ML estimates for materials that may not exist (not simulated directly).

CaNi(CO₃)₂ (P1̄, triclinic) was studied in ML-r²SCAN+U, with HSE06's ε∞, where its static dielectric constant equals 7.7.
Within ML-HSE06, Cd₂MgB₃C₃O₉N₃ (R3, rhombohedral) is found to have a static dielectric constant of 7.1.
CsAu (caesium auride) (Pm3̄m, cubic) was studied in ML-r2SCAN, where its static dielectric constant equals 8.9.
Within ML-r2SCAN, EuTiSbO6 (P312) is found to have a static dielectric constant of 20.8.
KSrCa₂ZrP₃O₁₃ (P1̄, triclinic) was studied in ML-r2SCAN, where its static dielectric constant equals 10.5.
CaInNiTaO₆ (Pc, monoclinic) was studied in ML-r²SCAN+U, with HSE06's ε∞, where its static dielectric constant equals 20.4.
Rb₆Na₂Zn₃PbO₈ (Pm, monoclinic) was studied in ML-r²SCANh, where its static dielectric constant equals 9.5.
KNdS₂O₈ (P2₁/c, monoclinic) was studied in ML-HSE06, where its static dielectric constant equals 7.6.